# Learned estimates of DFT results for materials that may not exist

Crystal & Theory & Remark & ΔVT [V] \\
\hline
amorphous SiO2/HfO2 with an oxide layer of 75% Dy and 25% Eu & ML-DFT-r2SCAN & a learned potential made the glass; this method failed a lab check; the HfO2 is largely crystalline & -0.406 \\
amorphous SiO2/HfO2 interface modified by an oxide layer of 75 at.% Sr and 25 at.% V on a cation basis & ML-DFT-r2SCAN & a learned potential made the glass; this method failed a lab check; the HfO2 is largely crystalline & -0.917 \\
amorphous SiO2/HfO2 with an oxide layer of 75% Nd and 25% Be & ML-DFT-r2SCAN & a learned potential made the glass; this method failed a lab check; the HfO2 is largely crystalline & -0.463 \\
amorphous SiO2/HfO2 with an oxide layer of 50% Al and 50% Sc & ML-DFT-r2SCAN & a learned potential made the glass; this method failed a lab check; the HfO2 is largely crystalline & -0.018 \\
amorphous SiO2/HfO2 interface modified by an oxide layer of 75 at.% P and 25 at.% B on a cation basis & ML-DFT-r2SCAN & a learned potential made the glass; this method failed a lab check; the HfO2 is largely crystalline & -0.428 \\
amorphous SiO2/HfO2 interface modified by an oxide layer of 50 at.% Nb and 50 at.% P on a cation basis & ML-DFT-r2SCAN & a learned potential made the glass; this method failed a lab check; the HfO2 is largely crystalline & -0.383 \\
amorphous SiO2/HfO2 interface modified by an oxide layer of 75 at.% Th and 25 at.% Nb on a cation basis & ML-DFT-r2SCAN & a learned potential made the glass; this method failed a lab check; the HfO2 is largely crystalline & -0.289 \\
amorphous SiO2/HfO2 interface modified by an oxide layer of 75 at.% Be and 25 at.% Sm on a cation basis & ML-DFT-r2SCAN & a learned potential made the glass; this method failed a lab check; the HfO2 is largely crystalline & -0.114 \\
amorphous SiO2/HfO2 interface modified by an oxide layer of 50 at.% Be and 50 at.% Ta on a cation basis & ML-DFT-r2SCAN & a learned potential made the glass; this method failed a lab check; the HfO2 is largely crystalline & 0.017 \\
amorphous SiO2/HfO2 interface modified by an oxide layer of 75 at.% Ga and 25 at.% B on a cation basis & ML-DFT-r2SCAN & a learned potential made the glass; this method failed a lab check; the HfO2 is largely crystalline & 0.097 \\
amorphous SiO2/HfO2 with a mixed-oxide dipole layer (50% B, 50% Pa, 3.6×10¹⁴ cations/cm²) & ML-DFT-r2SCAN & a learned potential made the glass; this method failed a lab check; the HfO2 is largely crystalline & -0.238 \\
amorphous SiO2/HfO2 with an oxide layer of 75% Al and 25% Rb & ML-DFT-r2SCAN & a learned potential made the glass; this method failed a lab check; the HfO2 is largely crystalline & -0.569 \\
amorphous SiO2/HfO2 interface modified by an oxide layer of 75 at.% Nd and 25 at.% In on a cation basis & ML-DFT-r2SCAN & a learned potential made the glass; this method failed a lab check; the HfO2 is largely crystalline & -0.490 \\
amorphous SiO2/HfO2 with an oxide layer of 75% Pm and 25% Ce & ML-DFT-r2SCAN & a learned potential made the glass; this method failed a lab check; the HfO2 is largely crystalline & -0.526 \\
amorphous SiO2/HfO2 with an oxide layer of 75% Sn and 25% Gd & ML-DFT-r2SCAN & a learned potential made the glass; this method failed a lab check; the HfO2 is largely crystalline & -0.120 \\
amorphous SiO2/HfO2 with an oxide layer of 75% Y and 25% Ce & ML-DFT-r2SCAN & a learned potential made the glass; this method failed a lab check; the HfO2 is largely crystalline & -0.442 \\
amorphous SiO2/HfO2 interface modified by an oxide layer of 75 at.% Gd and 25 at.% Pm on a cation basis & ML-DFT-r2SCAN & a learned potential made the glass; this method failed a lab check; the HfO2 is largely crystalline & -0.477 \\
amorphous SiO2/HfO2 with an oxide layer of 75% Pm and 25% Sn & ML-DFT-r2SCAN & a learned potential made the glass; this method failed a lab check; the HfO2 is largely crystalline & -0.437 \\
amorphous SiO2/HfO2 with an oxide layer of 50% C and 50% Bi & ML-DFT-r2SCAN & a learned potential made the glass; this method failed a lab check; the HfO2 is largely crystalline & -0.727 \\
amorphous SiO2/HfO2 interface modified by an oxide layer of 75 at.% V and 25 at.% Sc on a cation basis & ML-DFT-r2SCAN & a learned potential made the glass; this method failed a lab check; the HfO2 is largely crystalline & -0.181 \\
amorphous SiO2/HfO2 interface modified by an oxide layer of 50 at.% Ce and 50 at.% W on a cation basis & ML-DFT-r2SCAN & a learned potential made the glass; this method failed a lab check; the HfO2 is largely crystalline & -0.474 \\
amorphous SiO2/HfO2 with an oxide layer of Sr, at 10.9×10¹⁴ cations/cm² & ML-DFT-r2SCAN & a learned potential made the glass; this method failed a lab check; the HfO2 is largely crystalline & -1.148 \\
amorphous SiO2/HfO2 interface modified by an oxide layer of 50 at.% Ce and 50 at.% Dy on a cation basis & ML-DFT-r2SCAN & a learned potential made the glass; this method failed a lab check; the HfO2 is largely crystalline & -0.445 \\
amorphous SiO2/HfO2 interface modified by an oxide layer of 50 at.% W and 50 at.% Ta on a cation basis & ML-DFT-r2SCAN & a learned potential made the glass; this method failed a lab check; the HfO2 is largely crystalline & -0.224 \\
amorphous SiO2/HfO2 interface modified by an oxide layer of 75 at.% Tm and 25 at.% C on a cation basis & ML-DFT-r2SCAN & a learned potential made the glass; this method failed a lab check; the HfO2 is largely crystalline & -0.292 \\
amorphous SiO2/HfO2 interface modified by an oxide layer of 50 at.% P and 50 at.% Zr on a cation basis & ML-DFT-r2SCAN & a learned potential made the glass; this method failed a lab check; the HfO2 is largely crystalline & -0.293 \\
amorphous SiO2/HfO2 interface modified by an oxide layer of 50 at.% Nb and 50 at.% Tm on a cation basis & ML-DFT-r2SCAN & a learned potential made the glass; this method failed a lab check; the HfO2 is largely crystalline & -0.078 \\
amorphous SiO2/HfO2 with an oxide layer of 75% Sr and 25% Be & ML-DFT-r2SCAN & a learned potential made the glass; this method failed a lab check; the HfO2 is largely crystalline & -0.956 \\
amorphous SiO2/HfO2 interface modified by an oxide layer of 50 at.% Ba and 50 at.% Ti on a cation basis & ML-DFT-r2SCAN & a learned potential made the glass; this method failed a lab check; the HfO2 is largely crystalline & -0.776 \\
amorphous SiO2/HfO2 interface modified by an oxide layer of 75 at.% Po and 25 at.% Ta on a cation basis & ML-DFT-r2SCAN & a learned potential made the glass; this method failed a lab check; the HfO2 is largely crystalline & -0.865 \\
amorphous SiO2/HfO2 with an oxide layer of 50% Al and 50% Tm & ML-DFT-r2SCAN & a learned potential made the glass; this method failed a lab check; the HfO2 is largely crystalline & -0.090 \\
amorphous SiO2/HfO2 interface modified by an oxide layer of 75 at.% Tc and 25 at.% Ta on a cation basis & ML-DFT-r2SCAN & a learned potential made the glass; this method failed a lab check; the HfO2 is largely crystalline & -0.197 \\